Machine-learning estimates for possibly hypothetical materials (not first-principles results)

Sr2Cu3Ni2Bi4Pd13 in I4/mmm; ML-DFT-r2SCAN; wavelength (dip in reflectance): 523 nm
BaSrIr4 in F-43m; ML-DFT-r2SCAN; wavelength (dip in reflectance): 460 nm
EuVON in P4/nmm; ML-DFT-r2SCAN; wavelength (dip in reflectance): 518 nm
Cu5Si4B8Mo15 in Fmm2; ML-DFT-r2SCAN; wavelength (dip in reflectance): 462 nm
Y6Pd13Al4 in Im-3m; ML-DFT-r2SCAN; wavelength (dip in reflectance): 444 nm
Th3GeSi in I-42m; ML-DFT-r2SCAN; wavelength (dip in reflectance): 601 nm
Ca3AsW2Sn6 in I-4m2; ML-DFT-r2SCAN; wavelength (dip in reflectance): 515 nm
Ti2ScN6 in I-42m; ML-r²SCAN+rVV10; wavelength (dip in reflectance): 536 nm
TiTeSe in P3m1; ML-r²SCAN+rVV10; wavelength (dip in reflectance): 550 nm
La8CoRuRh2 in P2/m; ML-DFT-r2SCAN; wavelength (dip in reflectance): 484 nm
CaRhIr2Al in I-4m2; ML-DFT-r2SCAN; wavelength (dip in reflectance): 632 nm
Sc5Pd4Cr in P4/mmm; ML-DFT-r2SCAN; wavelength (dip in reflectance): 417 nm
Au6Pd5Cu in Immm; ML-DFT-r2SCAN; wavelength (dip in reflectance): 479 nm
Tb4TiAl15 in R-3m; ML-DFT-r2SCAN; wavelength (dip in reflectance): 568 nm
NbSc5Cu in P4/mmm; ML-DFT-r2SCAN; wavelength (dip in reflectance): 447 nm
La2PdSc in Amm2; ML-DFT-r2SCAN; wavelength (dip in reflectance): 462 nm
BRhNi4 in F-43m; ML-DFT-r2SCAN; wavelength (dip in reflectance): 434 nm
SrLaHf2ZnGe in C2/m; ML-DFT-r2SCAN; wavelength (dip in reflectance): 520 nm
KHo2As2S5 in P4/mmm; ML-r²SCAN+rVV10; wavelength (dip in reflectance): 458 nm
Hf2V5Ni3 in Pmma; ML-DFT-r2SCAN; wavelength (dip in reflectance): 450 nm
Y3Zn8 in Immm; ML-DFT-r2SCAN; wavelength (dip in reflectance): 431 nm
Sr2Cu3RuSb4 in P-4m2; ML-DFT-r2SCAN; wavelength (dip in reflectance): 479 nm
MgTi14Pd7RhAu7 in F-43m; ML-DFT-r2SCAN; wavelength (dip in reflectance): 470 nm
ordered Hf2Se2.5S0.5 in C2/m; ML-DFT-r2SCAN; wavelength (dip in reflectance): 390 nm